Calculated results with some random noise added

We ran approximate HSE06 on N at the Te position adjacent to Al at the Zn position in cubic ZnTe (remark: at or just beyond a band edge in HSE06) and found that its acceptor level (0/−) above Ev is 2.75 eV. When Si at the Hf position adjacent to N at the O position in o-HfO2 in Pca21 is calculated with approximate HSE06, the transition level (3+/+) above Ev is 1.95 eV. When Ti at the Hf position adjacent to P at the Si position in hafnon (HfSiO4) is calculated with approximate HSE06, the acceptor level (0/−) above Ev is 5.73 eV. We ran approximate HSE06 on C on O's site next to N on O's site in α-Al2O3 in R-3c and found that its donor level (+/0) above Ev is 3.69 eV. When Al on Zr's site next to Ge on Zr's site in monoclinic ZrO2 in P21/c is calculated with approximate HSE06 (remark: the host may rearrange around Al_Zr–Ge_Zr(+1); the host may rearrange around Al_Zr–Ge_Zr(+2)), the double donor level (2+/+) above Ev is 0.31 eV. We ran approximate HSE06 on P at the C position adjacent to Cl at the C position in 4H-SiC and found that its double donor level (2+/+) above Ev is 2.05 eV. When Ta at the Mo position adjacent to P at the S position in 2H-MoS2 in P63/mmc is calculated with approximate HSE06, the acceptor level (0/−) above Ev is -0.06 eV.